ML-r2SCAN+rVV10 shifted to the HSE06 gap gives In₂LiK₅NHS₅ in #2 a RI at 589 nm of 2.0.

ML-r2SCAN shifted to the HSE06 gap predicts that NdScO3 in Pnma has a RI at 589 nm of 2.1.

ML-r2SCAN shifted to the HSE06 gap gives ReBa₂F₈ in #12 a RI at 589 nm of 1.5.

ML-r2SCAN shifted to the HSE06 gap predicts that Cu₃EuMg₂Sr₂O₈ in #14 has a RI at 589 nm of 2.5.

ML-r2SCAN shifted to the HSE06 gap gives CeCa₂O₄ in #55 a RI at 589 nm of 2.0.

ML-r2SCAN+U shifted to the HSE06 gap predicts that MnCs₂Cl₆ in #225 has a RI at 589 nm of 2.1.

ML-r2SCAN shifted to the HSE06 gap with spin–orbit coupling gives Zr₂Y₂O₅Te₂ in #139 a RI at 589 nm of 2.7.

ML-r2SCAN shifted to the HSE06 gap with spin–orbit coupling gives UNa₂O₂S₂ in #12 a RI at 589 nm of 2.6.

ML-r2SCAN+rVV10 shifted to the HSE06 gap predicts that CuC₄N₁₀H₁₀Br₂ in #2 has a RI at 589 nm of 1.8.

ML-r2SCAN shifted to the HSE06 gap predicts that Sr3CaGd2VOsO10 in R-3c has a RI at 589 nm of 2.2.

ML-r2SCAN shifted to the HSE06 gap gives Ba2Ra4Si9Ge3O30 in P21 a RI at 589 nm of 1.7.

ML-r2SCAN shifted to the HSE06 gap gives RuZrLiSb in #216 a RI at 589 nm of 4.9.

ML-r2SCAN shifted to the HSE06 gap gives Mg3In2W3O15 in Pm a RI at 589 nm of 2.1.

ML-r2SCAN+rVV10 shifted to the HSE06 gap predicts that CeTeBr6 in C2/m has a RI at 589 nm of 2.6.

ML-r2SCAN+rVV10 shifted to the HSE06 gap gives Te₃Br in #146 a RI at 589 nm of 5.1.

ML-r2SCAN+rVV10 shifted to the HSE06 gap gives Hg2PdS4 in I-42m a RI at 589 nm of 3.6.